Machine-learning estimates, not calculations

| compound | theory | separation work [J m-2] |
|---|---|---|
| YPd₃ (111) grown on YZn (111) | ML-predicted r²SCAN+rVV10 | 2.74 |